Surrogate-model predictions

Compound  System  Theory  Remark  (+/3+) CTL above the VBM [eV]
ferroelectric orthorhombic hafnium oxide  Si_O-H_i associate  ML-predicted HSE  shallow levels aren't counted  2.69